Surrogate-model predictions

{"formula": "P63/mmc InSe(0001) on Pmc21 ScAlN2(010) [wurtzite (10-10)]", "xc": "ML-estimated r²SCAN+rVV10", "work per unit area to separate the interface into two free surfaces [J m-2]": 0.67}
{"formula": "MgCO₃ (101̄4) covered by CuAu (101)", "xc": "ML-estimated r²SCAN+rVV10", "remark": "this method failed a lab check: a work of adhesion's change between two substrates", "reversible work per unit area to separate the interface into two free surfaces [J m-2]": 0.57}
{"formula": "film of bcc W (110) on CoAsS (010)", "xc": "ML-estimated r²SCAN+rVV10", "remark": "this method failed a lab check: work of separation", "work per unit area to separate the interface into two free surfaces [J m-2]": 2.93}
{"formula": "P-3m1 TiSe2(0001) on Fm-3m YSe(100)", "xc": "ML-estimated r²SCAN+rVV10", "work per unit area to separate the interface into two free surfaces [J m-2]": 1.37}
{"formula": "film of VTc (110) on Pd₇Se₂ (001)", "xc": "ML-estimated r²SCAN+rVV10", "work per unit area to separate the interface into two free surfaces [J m-2]": 3.76}
{"formula": "film of MoB₂ (101̄4) on MgTe (101̄0)", "xc": "ML-estimated r²SCAN+rVV10", "remark": "this method failed a lab check: work of separation", "work per unit area to separate the interface into two free surfaces [J m-2]": 1.26}
{"formula": "film of IrSi (011) on B₁₃C₂ (011̄2)", "xc": "ML-estimated r²SCAN+rVV10", "work per unit area to separate the interface into two free surfaces [J m-2]": 3.59}
{"formula": "film of LaCd (111) on CoSn₂ (100)", "xc": "ML-estimated r²SCAN+rVV10", "work per unit area to separate the interface into two free surfaces [J m-2]": 2.59}
{"formula": "film of tetragonal ZrO₂ (001) on Xe (110)", "xc": "ML-estimated r²SCAN+rVV10", "work per unit area to separate the interface into two free surfaces [J m-2]": 0.17}
{"formula": "film of Mg (0001) on Na₂S (111)", "xc": "ML-estimated r²SCAN+rVV10", "remark": "this method failed a lab check: work of separation", "work per unit area to separate the interface into two free surfaces [J m-2]": 0.32}
{"formula": "film of InBi (001) on TiC (100)", "xc": "ML-estimated r²SCAN+rVV10", "work per unit area to separate the interface into two free surfaces [J m-2]": 0.65}
{"formula": "film of BaNb₇O₉ (001) on CaTe (100)", "xc": "ML-estimated r²SCAN+rVV10", "remark": "this method failed a lab check: work of separation", "work per unit area to separate the interface into two free surfaces [J m-2]": 0.59}
{"formula": "film of VNi₃ (112) on NiAl (110)", "xc": "ML-estimated r²SCAN+rVV10", "work per unit area to separate the interface into two free surfaces [J m-2]": 4.17}
{"formula": "film of TbZn (110) on ThCu₂P₂ (0001)", "xc": "ML-estimated r²SCAN+rVV10", "remark": "this method failed a lab check: work of separation", "work per unit area to separate the interface into two free surfaces [J m-2]": 2.04}
{"formula": "SnO₂ (100) covered by Y (0001)", "xc": "ML-estimated r²SCAN+rVV10", "remark": "this method failed a lab check: a work of adhesion's change between two substrates", "reversible work per unit area to separate the interface into two free surfaces [J m-2]": 5.9}
{"formula": "film of Sr₃GeO (100) on InGaP₂ (100) [zincblende (110)]", "xc": "ML-estimated r²SCAN+rVV10", "work per unit area to separate the interface into two free surfaces [J m-2]": 1.15}
{"formula": "film of BaAg₅ (112̄1) on Pt₂Ge₃ (100)", "xc": "ML-estimated r²SCAN+rVV10", "work per unit area to separate the interface into two free surfaces [J m-2]": 1.98}
{"formula": "film of MoP (0001) on rhombohedral BaTiO₃ (112̄0)", "xc": "ML-estimated r²SCAN+rVV10", "remark": "this method failed a lab check: work of separation", "work per unit area to separate the interface into two free surfaces [J m-2]": 1.86}
{"formula": "Pm-3m LaMg(100) on R-3m RbSmS2(10-11)", "xc": "ML-estimated r²SCAN+rVV10", "remark": "this method failed a lab check: work of separation", "work per unit area to separate the interface into two free surfaces [J m-2]": 1.06}
{"formula": "Sr(111) on VB(111) (CrB structure)", "xc": "ML-estimated r²SCAN+rVV10", "remark": "this method has passed no lab check, and failed one on pairs that react", "reversible work per unit area to separate the interface into two free surfaces [J m-2]": 2.06}
{"formula": "film of SrHg (111) on BP (111)B", "xc": "ML-estimated r²SCAN+rVV10", "remark": "this method failed a lab check: work of separation", "work per unit area to separate the interface into two free surfaces [J m-2]": 2.29}
{"formula": "film of TaSi₂ (101̄0) on BiNbO₄ (110)", "xc": "ML-estimated r²SCAN+rVV10", "remark": "this method failed a lab check: work of separation", "work per unit area to separate the interface into two free surfaces [J m-2]": 2.45}
{"formula": "Fd-3m MgRh2O4(111) on R-3m Ba3V2O8(0001)", "xc": "ML-estimated r²SCAN+rVV10", "work per unit area to separate the interface into two free surfaces [J m-2]": 2}
{"formula": "P63/mmc Tc(0001) on Fdd2 Au2O3(010)", "xc": "ML-estimated r²SCAN+rVV10", "remark": "this method failed a lab check: work of separation", "work per unit area to separate the interface into two free surfaces [J m-2]": 5.16}